| crystal | space group | theory | average interband ε₂ between 800 and 2500 nm |
|---|---|---|---|
| Al2VTi3 | Cmmm | ML-DFT-r2SCAN | 33.8 |
| ordered RhIn0.75Al0.25 | P2/m | ML-DFT-r2SCAN | 20.7 |
| Ca2Rh4Zn3 | C2/m | ML-DFT-r2SCAN | 42.7 |
| NiUTeSe | Pmna | ML-r2SCAN+rVV10 | 15.1 |